Q: What does ML-r²SCAN with HSE06 band edges give for interstitial Hf in hafnia [Aea2, No. 41] (remark: further charges may be stable)?
A: The ε(+1/0) − Ev is 4.54 eV.

Task: estimate the ML-DFT-r2SCAN result for the (001) surface of K3Mg2F7 [I4/mmm] (from the bulk band edges).
Answer: ionization energy 6.72 eV

Task: estimate the ML-DFT-r2SCAN result for Lu2HgO4(10-12) [P-3m1, No. 164].
Answer: ionization energy 5.76 eV

Q: What does ML-DFT-r2SCAN give for amorphous Si20.1Sr9.5Y8.3O62.1 (remark: a learned potential made the glass)?
A: The form. energy is -3.25 eV/atom.

Task: estimate the ML-r²SCAN with HSE06 band edges result for a Tb-for-Ba substitution in BaZn2(PO4)2 [P21/c, No. 14] (in the growth regime where the defect forms most readily) (remark: further charges may be stable).
Answer: energy of defect formation with the Fermi level at the gap centre 0.86 eV

Q: What does ML-DFT-r2SCAN give for Eu3Dy2Si3 [I4/m, No. 87] (remark: 4f levels left out)?
A: The estimated E_gap is 0.00 eV.

Task: estimate the ML-r²SCAN+rVV10 with HSE06 band edges result for Ba2ZrO4 (110) grown on CrSBr (001), lattice match 2.
Answer: ΔEv (Ba2ZrO4 relative to CrSBr) 0.47 eV

Q: What does ML-r²SCAN+U on a learned potential's paths give for vacancy-mediated Pb self-diffusion in PbBi12O20 [I23, No. 197] (ion charge: 2, path: the easiest)?
A: The activation energy for migration is 2.06 eV.

Q: What does ML-r²SCAN with HSE06 band edges give for interstitial O in CaZrO3 [P-1] (in the growth that favours it most) (remark: further charges may be stable)?
A: The energy of defect formation with the Fermi level at the gap centre is 1.23 eV.

Task: estimate the ML-DFT-r2SCAN result for a dilute Sc dopant in elemental silver [P63/mmc, No. 194].
Answer: solution enthalpy referenced to the pure solute element -0.44 eV

Q: What does ML-r²SCAN+rVV10 with HSE06 band edges give for Pt (001)/TiO2 (110) (rutile structure)?
A: The Schottky barrier to the conduction band is 0.69 eV.

Task: estimate the ML-r²SCAN+rVV10 result for Nb (110) grown on Ba2In2O5 (100) (remark: this method failed a lab check).
Answer: work of separation per unit area 3.41 J/m²

Task: estimate the ML-DFT-r2SCAN result for InSiNi5Rh [I4/mmm, No. 139].
Answer: estimated E_gap 0.00 eV

Q: What does ML-r²SCAN+rVV10 with HSE06 band edges give for BiOF (001) grown on CdTe (110)?
A: The ΔEv (BiOF relative to CdTe) is -2.59 eV.

Task: estimate the ML-r²SCAN+D3 result for amorphous germanium-arsenic-tellurium-selenium (8 at.% Ge, 28 at.% As, 37 at.% Te and 27 at.% Se) (remark: a learned potential made the glass).
Answer: form. energy 0.03 eV/atom

Q: What does ML-B3LYP give for MgGa2GeP4 [Pmn21, No. 31]?
A: The enthalpy of formation is -0.46 eV/atom.

Q: What does ML-r²SCAN+rVV10 give for amorphous Ti16.9W5.5Nb4.3Si4O69.2 (remark: a learned potential made the glass)?
A: The density is 4.24 g/cm³.

Task: estimate the ML model of the study of adsorption in HSE06 (starting from r²SCAN's structures) result for Zr5Co2In4(111) [Pbam, No. 55].
Answer: Ead of O using HSE06 -2.62 eV

Q: What does ML-DFT-r2SCAN give for WFeCo2 [P4/mmm, No. 123]?
A: The ħω_p is 4.28 eV.

Task: estimate the ML-DFT-r2SCAN result for Ag4TeO4(SO4) [Cc, No. 9].
Answer: r2SCAN electronic dielectric constant 4.24

Q: What does ML-DFT-r2SCAN give for MnFeSe4 [Pa-3, No. 205]?
A: The resistivity ρ at 300 K is 107 μΩ-cm.

Task: estimate the ML-r²SCAN+rVV10 result for NaI (110) grown on NiSb (10-10) (remark: this method failed a lab check).
Answer: work of separation per unit area 0.41 J/m²

Task: estimate the ML-DFT-r2SCAN result for Sc6As11N2(0001) [R-3m, No. 166].
Answer: E_surf 0.33 J/m²

Q: What does ML-DFT-r2SCAN give for MgLa2ZnO5 [I4/mcm, No. 140] (at a temperature of 300 K)?
A: The isotopically pure κph is 3.12 W m⁻¹ K⁻¹.